Estimates, from a fitted model

Columns: ML-estimated heat of formation [eV/atom]; ML-estimated bulk modulus B [GPa]; ML-estimated Debye temperature θ_D [K]; ML-estimated heat conductivity [W/(m K)]; ML-estimated shear modulus [gigapascals]
PtSe, -0.32 104 192 11 27.2
Na₆BS₁₆, -0.65 18.1 239 1.1 8.3
SmF₂, -3.92 79 317 5.3 34.7
Sm₃Ru₄, -0.28 112 223 11 34.8
LiCo₂, 0.02 102 386 35 40.7
ErBr, -1.52 33.1 175 1.9 18.1
Ba3Au7, -0.64 49.2 145 24 17.4
GdIn2, -0.58 60 202 13 30.9
Na₆LaFe₂ClO₇, -2.11 61 377 2.4 27.2
Cu1.92O0.78Br0.276Cl0.024, -0.53 82 185 1.9 12.8
Sr₂P₂S₂O₁₃, -2.46 65 420 2.1 31.2
Cu3Sc, -0.22 109 333 58 41.8
Li₅BrN₂, -0.83 38.9 463 4.2 29.6
KTbF₄, -4.01 62 336 3.3 28.8
Na₃InN₂, -0.15 55 382 4.6 34.0
Sr6Ta3Ga4Co3O24, -2.69 127 407 1.7 55
GeCrO₄, -2.03 211 691 7.7 114
PdIn4 (space group P4/nbm), -0.30 62 188 27 21.6
Gd₃In, -0.43 46.8 184 6.8 26.5
Mo11As12, -0.32 180 447 26 106
SnNF, -1.10 120 415 13 68
NbSn₄Ir₂Pd, -0.41 137 222 10 48.6
Tb₃YbP₄, -1.69 98 320 3.2 56
cubic Tm₀.₉₆Te₀.₈Au₀.₂ (space group Fm-3m, cubic), -1.33 64 189 9 30.1
SrMnH₄, -0.43 45.1 409 3.5 32.0
Fe4Pr3Si4, -0.58 99 364 5.1 53
Ca0.1Fe0.9O, -1.62 157 480 3.3 57
C₂Ge₂, 0.12 198 741 536 164
Tl₃AgO₂, -0.52 26.6 122 1.1 10.7
LiInPb₂O₆, -1.38 123 342 4.3 53
CeBrO, -3.29 53 254 2.5 30.9
Hg2Te (space group P6/mmm), -0.09 35.2 120 0.79 14.0